Estimated by a model fitted to DFT

{"formula": "2H-tungsten disulfide", "case": "Ga_W-C_i pair", "xc": "ML-predicted HSE06", "pair binding energy for Ga_W[2-] + C_i[+] ⇌ (Ga_W-C_i)[-] (> 0 is attractive) [eV]": 2.94}
{"formula": "α-quartz germanium dioxide", "case": "Sr_Ge-Ti_Ge pair", "xc": "ML-estimated HSE06", "remark": "shallow levels aren't counted", "(2-/-) level relative to the valence band maximum [eV]": 2.95}
{"formula": "α-quartz silica", "case": "As_Si-Na_Si pair", "xc": "ML-predicted HSE06", "pair binding energy for As_Si[+] + Na_Si[3-] ⇌ (As_Si-Na_Si)[2-] (> 0 is attractive) [eV]": 3.37}
{"formula": "hexagonal gallium nitride", "case": "Cu_Ga-Cu_i pair", "xc": "surrogate HSE06", "pair binding energy for Cu_Ga[-] + Cu_i[+] ⇌ (Cu_Ga-Cu_i)[0] (> 0 is attractive) [eV]": 1.89}